Learned estimates of DFT results for real and hypothetical materials (not simulated directly)

formula & space group & case & method & remark & (+1/0) donor level above the valence band [eV] \\
\hline
ordered Mg$_{0.125}$Zn$_{0.875}$O & P3m1, no. 156 & H in an interstitial position (H$_\text{i}$) & ML-hybrid DFT (HSE06) & further charges may be stable & 2.80 \\
CaMg$_2$N$_2$ & P$\bar{3}$m1, no. 164 & O atom occupying a N lattice site (O$_\text{N}$) & ML-hybrid DFT (HSE06) & further charges may be stable & 3.29 \\